Q: What does ML-DFT (r2SCAN) give for amorphous Si50La43Ta7 oxide (remark: a learned potential made the glass)?
A: The estimated gap with tail states is 4.43 eV.

Q: What does ML-hybrid DFT (HSE06) give for a-Te0.39As0.34Ge0.22Si0.05 (remark: a learned potential made the glass)?
A: The estimated gap without tail states is 1.42 eV.

Task: estimate the ML-DFT (r2SCAN) result for a-Si0.85La0.06Y0.05Ti0.04Ox (remark: a learned potential made the glass).
Answer: estimated gap with tail states 3.96 eV

Task: estimate the ML-DFT (r2SCAN) result for a-Al0.52Si0.31Sr0.17Ox (remark: a learned potential made the glass).
Answer: estimated gap with tail states 4.29 eV

Task: estimate the ML-hybrid DFT (HSE06) result for amorphous Si9Sb10Se29Te52 (remark: a learned potential made the glass).
Answer: estimated gap without tail states 1.47 eV

Task: estimate the ML-DFT (r2SCAN) result for amorphous Sb75Mg25 oxide (remark: a learned potential made the glass).
Answer: estimated gap with tail states 2.57 eV

Task: estimate the ML-hybrid DFT (HSE06) result for amorphous Sb10Ge11As5Se74 (remark: a learned potential made the glass).
Answer: estimated gap without tail states 2.07 eV

Task: estimate the ML-DFT (r2SCAN) result for amorphous silicon yttrium oxynitride (Si0.79Y0.21O1.007N0.592) (remark: a learned potential made the glass).
Answer: estimated gap with tail states 3.57 eV

Q: What does ML-hybrid DFT (HSE06) give for amorphous Mg75Al25 oxynitride with 5% N (remark: a learned potential made the glass)?
A: The estimated gap with tail states is 3.90 eV.

Q: What does ML-hybrid DFT (HSE06) give for a-Al0.57Si0.37Ti0.06Ox (remark: a learned potential made the glass)?
A: The estimated gap with tail states is 4.61 eV.

Q: What does ML-hybrid DFT (HSE06) give for a-S0.59Si0.41 (remark: a learned potential made the glass)?
A: The estimated gap without tail states is 3.37 eV.

Task: estimate the ML-DFT (r2SCAN) result for amorphous Sc66Y23Si11 oxide (remark: a learned potential made the glass).
Answer: estimated gap with tail states 4.15 eV

Q: What does ML-DFT (r2SCAN) give for amorphous Al oxynitride with 20% N (remark: a learned potential made the glass)?
A: The estimated gap with tail states is 3.20 eV.

Task: estimate the ML-hybrid DFT (HSE06) result for a-Al0.54Y0.27Sr0.19Ox (remark: a learned potential made the glass).
Answer: estimated gap with tail states 5.02 eV

Q: What does ML-hybrid DFT (HSE06) give for a-S0.88As0.12 (remark: a learned potential made the glass)?
A: The estimated gap without tail states is 3.09 eV.

Q: What does ML-DFT (r2SCAN) give for amorphous silicon yttrium lanthanum oxynitride (Si0.4Y0.4La0.2O1.074N0.418) (remark: a learned potential made the glass)?
A: The estimated gap with tail states is 3.26 eV.

Q: What does ML-hybrid DFT (HSE06) give for a-La0.57Si0.43Ox (remark: a learned potential made the glass)?
A: The estimated gap with tail states is 5.60 eV.

Q: What does ML-hybrid DFT (HSE06) give for a-Si0.45Te0.34Ge0.13As0.08 (remark: a learned potential made the glass)?
A: The estimated gap without tail states is 1.58 eV.

Q: What does ML-DFT (r2SCAN) give for amorphous Si82Mg18 oxynitride with 7% N (remark: a learned potential made the glass)?
A: The estimated gap with tail states is 4.05 eV.

Task: estimate the ML-r2SCAN+D3 result for amorphous As32S43Ge25 (remark: a learned potential made the glass).
Answer: estimated gap without tail states 1.75 eV

Q: What does ML-hybrid DFT (HSE06) give for amorphous silicon lanthanum oxynitride (Si0.59La0.41O1.154N0.427) (remark: a learned potential made the glass)?
A: The estimated gap with tail states is 4.39 eV.

Task: estimate the ML-r2SCAN+D3 result for a-Se0.55As0.28Si0.17 (remark: a learned potential made the glass).
Answer: estimated gap without tail states 1.96 eV

Task: estimate the ML-hybrid DFT (HSE06) result for a-Si-Y-Ta-O-N (cation ratio Si:Y:Ta = 85:10:5, N/(N+O) = 0.2) (remark: a learned potential made the glass).
Answer: estimated gap with tail states 4.36 eV

Task: estimate the ML-DFT (r2SCAN) result for amorphous silicon magnesium oxynitride (Si0.77Mg0.23O1.566N0.136) (remark: a learned potential made the glass).
Answer: estimated gap with tail states 3.93 eV

Q: What does ML-hybrid DFT (HSE06) give for amorphous lanthanum silicon aluminum oxynitride (La0.44Si0.38Al0.18O1.188N0.335) (remark: a learned potential made the glass)?
A: The estimated gap with tail states is 4.30 eV.

Task: estimate the ML-hybrid DFT (HSE06) result for a-Se0.49As0.34Sb0.17 (remark: a learned potential made the glass).
Answer: estimated gap without tail states 1.94 eV

Task: estimate the ML-r2SCAN+D3 result for amorphous As26Si9Se52Te13 (remark: a learned potential made the glass).
Answer: estimated gap without tail states 1.63 eV

Task: estimate the ML-hybrid DFT (HSE06) result for a-As0.49Se0.41Sb0.1 (remark: a learned potential made the glass).
Answer: estimated gap without tail states 1.88 eV

Task: estimate the ML-DFT (r2SCAN) result for amorphous silicon scandium titanium oxynitride (Si0.7Sc0.26Ti0.04O0.994N0.584) (remark: a learned potential made the glass).
Answer: estimated gap with tail states 2.60 eV

Task: estimate the ML-hybrid DFT (HSE06) result for a-S0.77P0.23 (remark: a learned potential made the glass).
Answer: estimated gap without tail states 3.21 eV

Q: What does ML-DFT (r2SCAN) give for amorphous germanium strontium oxynitride (Ge0.82Sr0.18O1.463N0.238) (remark: a learned potential made the glass)?
A: The estimated gap with tail states is 2.93 eV.

Task: estimate the ML-r2SCAN+D3 result for a-Ge–As–Te–Se (11 at.% Ge, 28 at.% As, 55 at.% Te and 6 at.% Se) (remark: a learned potential made the glass).
Answer: estimated gap without tail states 1.06 eV